Estimates, from a fitted model

Each compound, then its ML-estimated volume per atom [Å^3]
YCo$_{3}$P$_{2}$ | 13.22
BaAuBrS$_{2}$ | 27.5
YSbO$_{4}$ | 12.62
Bi2Ta2S7Cl2 | 23.8
triclinic K$_{2}$Te$_{2}$O$_{7}$ (P$\bar{1}$) | 15.52
Na$_{2}$S$_{4}$O$_{9}$ | 14.88
H14PbC4S2Br4O2 | 13.95
Li2FeCl4 | 19.70
LaB$_{3}$Ga$_{2}$ | 13.88
CuNaP$_{3}$O$_{9}$ | 12.29
cubic Yb(OsSb$_{3}$)$_{4}$ (Im$\bar{3}$) | 23.2
monoclinic Ca$_{0.11}$Ba$_{0.89}$TiSiO$_{5}$ (P2$_{1}$/c) | 13.05
K$_{2}$Sr$_{3}$O(SeO$_{4}$)$_{3}$ | 15.50
Pb$_{3}$LuBr$_{2}$O$_{4}$ | 20.7
ScAs$_{6}$S$_{8}$ | 23.9
B$_{2}$H$_{8}$O$_{6}$S$_{2}$Zn | 10.31
K$_{12}$Pb$_{4}$Pt$_{21}$ | 21.6
Cs$_{6}$In$_{4}$O$_{9}$ | 21.5
La$_{3}$GaNiTe$_{7}$ | 30.4
barium nitride | 27.6
La4Br5 | 32.4
CeNa7C2SO8 | 14.18
Ag$_{2}$ZrF$_{2}$(SO$_{3}$)$_{2}$ | 14.17
TiTa$_{3}$ | 17.92
Cs₃NdAs₂S₈ | 31.1
Y$_{4}$Zr$_{7}$In$_{0.6}$Sn$_{5.4}$ | 24.0
Er2In13Pd6 | 20.4
Sr$_{6}$Na$_{2}$Ta$_{2}$P$_{2}$O$_{17}$ | 13.72
Cmce W3Cl7 | 24.6
Pmma LaAl4Zn | 20.0
Au$_{4}$COF$_{6}$ | 15.28
Rb$_{3}$Pd$_{3}$SO$_{2}$F$_{11}$ | 16.95